ML estimates for possibly hypothetical materials

formula, symmetry, theory, elastic constant (C66) [GPa]
intermetallic Pd3Au4, Immm, ML-r2SCAN, 56.7
intermetallic LaYCo10, C2/m, ML-r2SCAN, 49.6
Ge1 Sb7 Zr4, C2/m, ML-r2SCAN, 73.3
aluminum antimonide (AlSb), P42/mnm, ML-r2SCAN, 22.6
thallium chromium selenide (Tl2CrSe4), P-42m, ML-r2SCAN+rVV10, 7.9
Cl1 O4 S1 V1, P-1, ML-r2SCAN+U, 24.8
As1 Rh2 Sc6 Te3, C2/m, ML-r2SCAN, 38.4
O8 Se2 Sn1, C2/m, ML-r2SCAN+rVV10, 9.6